* RhLa deposited on amorphous SiO$_2$: ML-r²SCAN (remark: a learned potential made the glass; this method failed a lab check) effective work function of the metal on the dielectric 3.07 eV
* lead cerium sulfide PbCe2S4 [I-42d, no. 122]: ML-r²SCAN modulus of elasticity in shear 31.7 GPa
* tetragonal Lu$_6$Nb$_{21}$C$_{26}$ [I4mm]: ML-r²SCAN compression modulus 259 GPa
* rhombohedral ErHBrCl [R3m]: ML-r2SCAN+rVV10 conduction-band effective mass 1.41 m0
* BeP2 [C2/c], Al on P's site, in the growth that favours it most: ML-r2SCAN with HSE06 band edges (remark: further charges may be stable) formation energy with the Fermi level at midgap 2.92 eV
* PdSn on AlN(000$\bar{1}$): ML-r²SCAN specific interfacial energy 2.18 J/m2
* rhombohedral KHoTe$_2$ [R$\bar{3}$m]: ML-r2SCAN+rVV10 conduction-band effective mass 0.46 m0
* rhombohedral BaSr$_2$La$_2$YTe$_6$ [R$\bar{3}$m]: ML-r2SCAN+rVV10 compression modulus 46.7 GPa
* orthorhombic Sr$_5$Au$_{14}$B$_{10}$(105) surface [Fmmm]: ML-r²SCAN work function Φ 3.74 eV
* BaCrS2F [P21/m]: ML-r²SCAN (remark: without LO-TO splitting) highest Γ-point phonon frequency 464 1/cm
* hexagonal LaCo$_4$Ru [P$\bar{6}$m2], Co_La–La_Co double antisite, charge: 0: ML-r²SCAN antisite pair formation energy (nearby sites) 3.13 eV
* S12H12NaO12Y [C2221]: ML-r2SCAN+rVV10 formation energy -1.07 eV atom⁻¹